{"formula": "tetragonal Ir12ZnBi3", "sg": "P4/mmm", "xc": "ML-r2SCAN", "absorptive part of the interband relative permittivity at 1.5 eV": 41.0}
{"formula": "Y8IrGe3Te4", "sg": "R-3m", "xc": "ML-r2SCAN+rVV10", "absorptive part of the interband relative permittivity at 1.5 eV": 10.8}
{"formula": "monoclinic Ba2AgAu", "sg": "P21/m", "xc": "ML-r2SCAN", "absorptive part of the interband relative permittivity at 1.5 eV": 14.7}
{"formula": "tetragonal ZnRh2GaB", "sg": "P4/mmm", "xc": "ML-r2SCAN", "absorptive part of the interband relative permittivity at 1.5 eV": 13.6}
{"formula": "cubic Ti2MnRu", "sg": "Fm-3m", "xc": "ML-r2SCAN", "absorptive part of the interband relative permittivity at 1.5 eV": 22.8}
{"formula": "NbRu2Cu", "sg": "P4/mmm", "xc": "ML-r2SCAN", "absorptive part of the interband relative permittivity at 1.5 eV": 36.5}
{"formula": "tetragonal ZrNi5Te", "sg": "P4/mmm", "xc": "ML-r2SCAN", "absorptive part of the interband relative permittivity at 1.5 eV": 39.0}
{"formula": "hexagonal Cr2Ag4CoBi3", "sg": "P-62m", "xc": "ML-r2SCAN+rVV10", "absorptive part of the interband relative permittivity at 1.5 eV": 28.1}
{"formula": "cubic IrCuSn", "sg": "F-43m", "xc": "ML-r2SCAN", "absorptive part of the interband relative permittivity at 1.5 eV": 17.0}
{"formula": "hexagonal YNi2Ag", "sg": "P63/mmc", "xc": "ML-r2SCAN", "absorptive part of the interband relative permittivity at 1.5 eV": 25.1}
{"formula": "BaMg2IrGa", "sg": "P4/mmm", "xc": "ML-r2SCAN", "absorptive part of the interband relative permittivity at 1.5 eV": 6.3}
{"formula": "tetragonal Sc2CuGa8", "sg": "P4/mmm", "xc": "ML-r2SCAN", "absorptive part of the interband relative permittivity at 1.5 eV": 35.0}
{"formula": "orthorhombic K3Sc3SbSe3S2", "sg": "Immm", "xc": "ML-r2SCAN+rVV10", "absorptive part of the interband relative permittivity at 1.5 eV": 1.76}
{"formula": "rhombohedral Ba6GeZn", "sg": "R-3", "xc": "ML-r2SCAN", "absorptive part of the interband relative permittivity at 1.5 eV": 14.9}
{"formula": "tetragonal ordered Ga0.5Al0.5Ag2", "sg": "P4/mmm", "xc": "ML-r2SCAN", "absorptive part of the interband relative permittivity at 1.5 eV": 19.6}
{"formula": "rhombohedral Ba2Cu2Ga", "sg": "R-3m", "xc": "ML-r2SCAN+rVV10", "absorptive part of the interband relative permittivity at 1.5 eV": 14.5}